Machine-learning estimates, not calculations

monoclinic HfO2, complex of Ni substituting for Hf and a Zr_Hf substitution | ML-predicted HSE06 (remark: shallow levels aren't counted) | thermodynamic charge transition level (-2/-3) from the valence band: 5.15 eV